Li$_{3}$Ti$_{18}$Al$_{6}$Co$_{3}$Pd$_{2}$ in P$\bar{6}$2m was studied in ML-r2SCAN, where its estimated bandgap equals 0.00 eV.